Neural-network predictions.

ML-r2SCAN meta-GGA run on RbPrTe2 (Fd-3m) finished: clamped-ion permittivity ε_∞ computed with the r2SCAN functional = 6.01
ML-GW (G0W0@r2SCAN) run on CuZnPdO4 (Imma) finished: estimated band gap E_g = 1.09 eV
ML-r2SCAN meta-GGA run on Sc2Ag4Cu2Al5 (Pm-3) finished: bulk modulus K = 110 GPa
ML-r2SCAN+rVV10 and PBEsol+U run on Ni2GaAlS5 (Pmma) finished: ε_∞ = 8.9